These calculated values have been blurred a little, so none is exact

Task: estimate the approximate r2SCAN result for Ru migration by the interstitial mechanism in ZrO2 (P21/c) (monoclinic, charge +1, unpaired electrons: 1).
Answer: E_mig within the (1 0 0) plane 2.59 eV

Task: estimate the approximate HSE06 result for Y on Ti's site next to Y on Ti's site in anatase TiO2 (I41/amd) (remark: the host may rearrange around Y_Ti–Y_Ti(+2); the host may rearrange around Y_Ti–Y_Ti(+1)).
Answer: ε(2+/+) − Ev 0.63 eV

Q: What does approximate HSE06 give for Sb diffusing interstitially in wurtzite gallium mononitride (P63mc, hexagonal) (charge state -1) (remark: In r2SCAN a form with the displaced host atom further from the guest, or the host further rearranged, lies up to 0.3 eV below the lowest compact form)?
A: The E_mig within the (0 0 1) plane is 2.04 eV.

Task: estimate the approximate HSE06 result for B_N–Be_B in h-boron nitride.
Answer: ε(-/2-) − Ev 4.38 eV

Q: What does approximate r2SCAN give for Ru diffusing interstitially in zinc-blende ZnS (F-43m, cubic) (charge state 0, unpaired electrons: 2)?
A: The three-dimensional migration energy is 0.57 eV.

Q: What does approximate HSE06 give for P_Te–V_Zn in ZnTe (zinc telluride) (F-43m, cubic) (remark: the host may rearrange around P_Te–v_Zn(+1); P_Te–v_Zn can rearrange into a lower defect)?
A: The complex binding energy (Fermi energy at the valence band edge, > 0 is attractive) is 0.76 eV.

Task: estimate the approximate HSE06 result for Ga on Al's site next to Ti on Al's site in α-Al2O3 (R-3c).
Answer: complex binding energy (neutral defects, > 0 is attractive) 0.4 eV

Task: estimate the approximate HSE06 result for C_O–Zr_Si in quartz (silicon(IV) oxide) (P3221, trigonal) (remark: the host may rearrange around C_O–Zr_Si(+1)).
Answer: ε(+/0) − Ev 2.8 eV

Q: What does approximate HSE06 give for Ga on Al's site next to Mg on Al's site in wurtzite AlN (P63mc)?
A: The complex binding energy (neutral defects, > 0 is attractive) is 0.23 eV.

Q: What does approximate HSE06 give for Al_Zr–La_Hf in HfZrO4 (hafnium zirconate) (Pc, monoclinic) (an ordered alloy) (remark: the host may rearrange around Al_Zr–La_Hf(+1); the host may rearrange around Al_Zr–La_Hf(0))?
A: The ε(+/0) − Ev is 0.2 eV.

Q: What does approximate HSE06 give for P_Si–Ti_Hf in hafnon (hafnium(IV) silicate)?
A: The ε(0/-) − Ev is 5.21 eV.

Q: What does approximate HSE06 give for C_O–Sn_Ga in β-gallium sesquioxide (C2/m, monoclinic)?
A: The complex binding energy (C_O′′ + Sn_Ga^{•} → (C_O–Sn_Ga)′, > 0 is attractive) is 1.23 eV.

Task: estimate the approximate HSE06 result for Bi_Ge–In_Ge in α-germanium.
Answer: complex binding energy (neutral defects, > 0 is attractive) 1.51 eV

Q: What does approximate HSE06 give for Hf_Si–Si_N in beta-trisilicon tetranitride (P63/m, hexagonal) (remark: Hf_Si–Si_N(+4) may not be converged; Hf_Si–Si_N(+3) may not be converged)?
A: The ε(4+/3+) − Ev is 0.66 eV.

Task: estimate the approximate HSE06 result for Ag_Cd in zinc-blende cadmium(II) telluride (F-43m, cubic).
Answer: ε(0/-) − Ev -0.28 eV

Q: What does approximate HSE06 give for V_Hf–Li_i in monoclinic hafnium(IV) oxide (P21/c, monoclinic) (remark: the host may rearrange around v_Hf(-2))?
A: The complex binding energy (V_Hf′′ + Li_i^{•} → (V_Hf–Li_i)′, > 0 is attractive) is 2.94 eV.

Task: estimate the approximate HSE06 result for Al_C–Mg_C in C (carbon) (Fd-3m, cubic).
Answer: complex binding energy (Al_C′ + Mg_C^{•} → (Al_C–Mg_C)^{×}, > 0 is attractive) 4.22 eV

Q: What does approximate HSE06 give for K_Sn–K_Sn in alpha-tin(II) oxide (P4/nmm, tetragonal)?
A: The complex binding energy (neutral defects, > 0 is attractive) is -0.45 eV.

Q: What does approximate HSE06 give for Hf_In–H_i in c-diindium trioxide?
A: The complex binding energy (Fermi level at the host's own trapped hole's level, > 0 is attractive) is -0.38 eV.

Q: What does approximate r2SCAN give for Ru diffusing interstitially in bulk 2H-tungsten(IV) sulfide (P63/mmc, hexagonal) (charge state 0, unpaired electrons: 2)?
A: The E_mig within the (0 0 1) plane is 0.72 eV.

Task: estimate the approximate HSE06 result for V_Zr in ZrSiO4 (zirconium(IV) silicate) (I41/amd, tetragonal) (remark: the host may rearrange around v_Zr(+1); a lower state of v_Zr(+1) may be missing; the host may rearrange around v_Zr(0)).
Answer: ε(+/0) − Ev 0.93 eV

Task: estimate the approximate HSE06 result for N_S–W_Mo in 2H-moly disulfide (P63/mmc, hexagonal).
Answer: complex binding energy (N_S^{×} + W_Mo^{×} → (N_S–W_Mo)^{×}, > 0 is attractive) 0.11 eV

Q: What does approximate HSE06 give for Si diffusing interstitially in rutile tin(IV) oxide (P42/mnm, tetragonal) (charge state +4) (remark: In r2SCAN a form with the displaced host atom further from the guest, or the host further rearranged, lies up to 0.2 eV below the lowest compact form)?
A: The barrier to migration in the [0 0 1] direction is 0.34 eV.

Task: estimate the approximate HSE06 result for Be on In's site next to Se on P's site in zinc-blende InP (F-43m).
Answer: complex binding energy (neutral defects, > 0 is attractive) 1.93 eV

Task: estimate the approximate HSE06 result for Na_Zn–S_O in wurtzite zinc monoxide (P63mc, hexagonal) (remark: Na_Zn–S_O(+5) can rearrange into a lower defect; the host may rearrange around Na_Zn–S_O(+5); Na_Zn–S_O(+5) may not be converged; a level of Na_Zn may be missing; the host may rearrange around S_O(+2)).
Answer: complex binding energy (Na_Zn′ + S_O^{••} + 4 h⁺ → (Na_Zn–S_O)^{•••••}, > 0 is attractive) 4.4 eV

Task: estimate the approximate HSE06 result for Li_Mg–Ti_Mg in periclase (magnesium monoxide).
Answer: complex binding energy (Li_Mg′ + Ti_Mg^{×} → (Li_Mg–Ti_Mg)′, > 0 is attractive) -0.21 eV

Task: estimate the approximate HSE06 result for Si_As–Li_i in ZB gallium monoarsenide.
Answer: complex binding energy (neutral defects, > 0 is attractive) 1.7 eV

Task: estimate the approximate HSE06 result for Ar migration by the interstitial mechanism in ZnSe (F-43m) (zinc-blende, charge 0).
Answer: three-dimensional migration energy 0.37 eV

Task: estimate the approximate HSE06 result for Ga_Si–Si_C in 4H-carborundum (remark: Ga_Si–Si_C(+1) can rearrange into a lower defect; Ga_Si–Si_C can rearrange into a lower defect).
Answer: complex binding energy (Ga_Si^{×} + Si_C^{•} → (Ga_Si–Si_C)^{•}, > 0 is attractive) 0.88 eV

Q: What does approximate HSE06 give for Al_Si–C_i in diamond cubic elemental silicon (Fd-3m, cubic) (remark: Al_Si–C_i can rearrange into a lower defect)?
A: The complex binding energy (Al_Si′ + C_i^{•} → (Al_Si–C_i)^{×}, > 0 is attractive) is 0.43 eV.

Q: What does approximate HSE06 give for Ga_Zn–Mg_Zn in InGaZnO4 (indium gallium zinc oxide) (P2/m, monoclinic) (an ordered alloy)?
A: The complex binding energy (neutral defects, > 0 is attractive) is 0.12 eV.

Q: What does approximate HSE06 give for Si diffusing interstitially in rhombohedral yttrium oxide fluoride (R-3m, rhombohedral) (charge state +4) (remark: In r2SCAN a form with the displaced host atom further from the guest, or the host further rearranged, lies up to 0.3 eV below the lowest compact form; In r2SCAN the search met a form with two or more host atoms on other elements' sites, 2.6 eV under the path's top; The r2SCAN search in 96 sites also met a path whose top is at only about 1.6 eV; The lowest form's or the saddle's largest moves, in the smaller cell and then in HSE06, add up to over 0.8 Å, so HSE06's value is less sure)?
A: The E_mig within the (0 0 1) plane is 2.46 eV.